Rough figures, taken from calculations and perturbed at random

Within approximate HSE06, the F_O-V_O complex in rutile GeO2 (P42/mnm) is found to have an association energy for F_O(+1) + v_O(0) + e⁻ → F_O–v_O(0) of 0.55 eV.
C at a site normally held by Si as a nearest neighbour of O occupying one N site in β-Si3N4 was studied in approximate HSE06 (remark: some electrons of C_Si–O_N(-3) may be the host's own; the host may rearrange around O_N(-1)), where its reaction energy gain for C_Si(-2) + O_N(-1) → C_Si–O_N(-3) equals 1.46 eV.